Surrogate-model predictions

rhombohedral Ni<sub>3</sub>C(01-12)/cubic CoAl(110) junction by ML-r²SCAN+rVV10 -> work per unit area to separate the interface into two free surfaces 4.28 J m⁻²